Machine-learning estimates, not calculations

crystal, functional, remark, work of separation [J/m²]
SrCl₂ (110)/Ba₂ZnSb₂ (010) junction, estimated r2SCAN+rVV10, -, 0.4
InP (110)/Ba₂PdF₆ (100) junction, estimated r2SCAN+rVV10, -, 0.9
Pt (001)/N-ended tungsten carbide-structured TaN (0001) stack, estimated r2SCAN+rVV10, "this method has passed no lab check, and failed one on pairs that react", 2.8
ThNi₂ (10-10)/GaAs (110) junction, estimated r2SCAN+rVV10, this method failed a lab check: work of separation, 3.2
Al (111)/MoB (110) stack, estimated r2SCAN+rVV10, "this method has passed no lab check, and failed one on pairs that react", 3
ScSi (111)/PtSb (10-10) junction, estimated r2SCAN+rVV10, -, 1.7
Ir (111)/Co-ended CoSi (111) stack, estimated r2SCAN+rVV10, "this method has passed no lab check, and failed one on pairs that react", 4
Ba₃SnO (110)/MoN (10-10) junction, estimated r2SCAN+rVV10, -, 1
R-3 NiTiO3(0001) on Fd-3m C(100), estimated r2SCAN+rVV10, -, 2.3
LaPd₃ (100)/BiInO₃ (100) junction, estimated r2SCAN+rVV10, this method failed a lab check: work of separation, 1.9
AgAlS₂ (101)/Ag₂ZnSiS₄ (010) junction, estimated r2SCAN+rVV10, -, 0.5
P63/mmc Ti(0001) on Fd-3m LuIr2(111), estimated r2SCAN+rVV10, -, 5.6